Values estimated by a neural network (not simulated directly):

Calculations on NaC3O4N in #61 with ML-r2SCAN yield a r2SCAN gap without the coupling of 1.63 eV.